Rough figures, taken from calculations and perturbed at random.

In this work, the double acceptor level (-/2-) above Ev for Be on Al's site next to a vacancy of Al in wurtzite AlN (P63mc) (remark: Be_Al–v_Al can rearrange into a lower defect) at the approximate PBE0 level is about 2.67 eV.
For the Ta host with Au solute at T = 650 K, approximate DFT-r2SCAN gives the minimum segregation energy as -0.51 eV.
We report the approximate DFT-r2SCAN energy difference ΔE for Ge-site substitution in the first Ge atomic layer, measured from the main interface site for substitutional B on the Ge site at the GaAs/Ge(001) interface (1.55×10¹⁴ per cm²) as 0.09 eV.
In approximate DFT-HSE06, the Eb (neutral pair from neutral constituents, > 0 is attractive) associated with a N–Li defect pair (N(O)–Li(i)) in beta-gallium oxide is 2.4 eV.
In the approximate DFT-HSE06 description of Mg at the Hf position in baddeleyite-type hafnium oxide, the metastable acceptor level (0/-) below Ec is about 4.2 eV.
Question: For Al on Zn's site next to N on O's site in wurtzite ZnO (P63mc), what is the Eb (neutral pair from neutral constituents, > 0 is attractive) in approximate DFT-HSE06? Answer: about 1.36 eV.
Note on a Hf–N defect pair (Hf(Al)–N(O)) in rhombohedral lanthanum aluminate (remark: Hf_Al–N_O(+4) has rearranged away from the named sites; Hf_Al–N_O(+4) may not be converged): transition level (4+/2+) above Ev with approximate DFT-r2SCAN is about 0.2 eV.
